Approximate values: calculated results with some random noise added.

The value we adopt for the approximate r2SCAN impurity segregation energy (interface minus bulk Si0.75Ge0.25) of selenium occupying Ge or Si lattice sites at the interface of Si0.75Ge0.25 on (001)-oriented silicon (impurity sheet density 0.84×10¹⁴ cm⁻²) (remark: the alloy is an ordered stand-in) is about -0.03 eV.
We report the approximate HSE06 impurity segregation energy (interface minus bulk In0.5Ga0.5P) for In0.5Ga0.5P on GaAs(001) with H incorporated interstitially at the interface (impurity sheet density 1.56×10¹⁴ cm⁻²) as about 0.1 eV.
Density functional theory with approximate r2SCAN puts the impurity segregation energy (interface minus bulk In0.5Al0.5As) for Sc in place of Al, Ga or In at the interface of In0.5Al0.5As on In0.5Ga0.5As(001) (0.72×10¹⁴ per cm²) at -0.11 eV.
Our approximate HSE06 estimate of the impurity segregation energy (interface minus bulk AlAs) for interfacial In occupying Al or Ga lattice sites in the AlAs/GaAs(001) heterostructure (impurity sheet density 1.56×10¹⁴ cm⁻²) is about -0.04 eV.
